formula	method	remark	εs
amorphous S61Zn17Hf14Ga8 oxide	ML-r2SCAN	a learned potential made the glass	7.0
amorphous W0.69Zn0.31O2.38	ML-r2SCAN	a learned potential made the glass	11
YTaAlOx glass (Y:Ta:Al = 84:12:4)	ML-r2SCAN	a learned potential made the glass	19
amorphous Fe64H25W11 (density 2.405 g/cm³)	ML-r2SCAN	a learned potential made the glass	14
amorphous Ta32Si39B29 at 2.031 g/cm³	ML-r2SCAN	a learned potential made the glass	18
amorphous Ge18Si6Sn35Te41	ML-r2SCAN	a learned potential made the glass	36
amorphous Sn0.53Nb0.44Zr0.03O2.22	ML-r2SCAN	a learned potential made the glass	17
amorphous Sn38Ga25Al20In17 oxide	ML-r2SCAN	a learned potential made the glass	13
amorphous Si68Mg32 oxynitride with 47% N	ML-r2SCAN	a learned potential made the glass	8
amorphous H0.4Si0.31B0.29 (density 2.069 g/cm³)	ML-r2SCAN	a learned potential made the glass	13
amorphous In80Ca13Sn7 oxide	ML-r2SCAN	a learned potential made the glass	15
amorphous Ge0.47Nb0.33Hf0.2O2.165	ML-r2SCAN	a learned potential made the glass	11
amorphous Ba0.9La0.1O1.05	ML-r2SCAN	a learned potential made the glass	18
amorphous Ge0.77Al0.19Zr0.04OxNy (N/(N+O) = 0.79)	ML-r2SCAN	a learned potential made the glass	11
amorphous Hf0.9Al0.1OxNy (N/(N+O) = 0.58)	ML-r2SCAN	a learned potential made the glass	24
amorphous Mo86Ta14 oxide	ML-r2SCAN	a learned potential made the glass	15
amorphous Ge0.42Al0.32Ti0.26O1.84	ML-r2SCAN	a learned potential made the glass	10
amorphous Sn0.69Sr0.21Al0.1O1.74	ML-r2SCAN	a learned potential made the glass	14
amorphous S29Te40Ti31	ML-r2SCAN	a learned potential made the glass	26
amorphous Sr0.7Ti0.16Ta0.14O1.37	ML-r2SCAN	a learned potential made the glass	15
amorphous B0.77Y0.23O1.5	ML-r2SCAN	a learned potential made the glass	7.3
amorphous Ta0.62La0.38O2.12	ML-r2SCAN	a learned potential made the glass	20
amorphous As21Nb29Sn4Te46	ML-r2SCAN	a learned potential made the glass	22
amorphous Y0.88Sc0.12O1.5	ML-r2SCAN	a learned potential made the glass	18
amorphous Zr0.53Bi0.24Nb0.23O1.995	ML-r2SCAN	a learned potential made the glass	25
amorphous Al0.73B0.21Zr0.06OxNy (N/(N+O) = 0.5)	ML-r2SCAN	a learned potential made the glass	10
amorphous Si0.62Ba0.26Zr0.12OxNy (N/(N+O) = 0.5)	ML-r2SCAN	a learned potential made the glass	12
amorphous Hf0.67Zr0.22Al0.11O1.945	ML-r2SCAN	a learned potential made the glass	19
amorphous Hf0.71Zr0.2Y0.09OxNy (N/(N+O) = 0.32)	ML-r2SCAN	a learned potential made the glass	24
Si0.5La0.38B0.12Ox glass	ML-r2SCAN	a learned potential made the glass	11
amorphous W0.8Ti0.13Zr0.07O2.8	ML-r2SCAN	a learned potential made the glass	13
amorphous Zr70Zn30 oxide	ML-r2SCAN	a learned potential made the glass	22